Estimated by a model fitted to DFT

crystal, space group, system, theory, remark, result
cubic Y2O3, -, Mo_Y-V_Y pair, surrogate HSE06, -, reaction energy gain for Mo_Y(+2) + v_Y(0) → Mo_Y–v_Y(+2) 1.3 eV
GeO2, -, "interstitially diffusing H, q = -1, rutile", ML-estimated r2SCAN, -, hopping barrier for long-range diffusion 0.85 eV
rock-salt MgO, -, Y occupying one Mg site adjacent to a single N interstitial, ML-HSE06, -, binding energy of the 0 complex 0.9 eV
HfZrO4, Pc, "1NN complex of substitutional La on the Hf site with P substituting for O, an ordered alloy", surrogate HSE06, shallow levels aren't counted, position of the +4/+2 level above the VBM 2.22 eV